According to ML-r²SCAN+rVV10 with HSE06 band edges, triclinic HZO(001) [baddeleyite (001)]/barium orthostannate (001) has a VBM of the film relative to the substrate of -0.2 eV. According to ML-r²SCAN, Ti4CoIn3 (P4/mmm) has an elastic shear modulus of 59 GPa.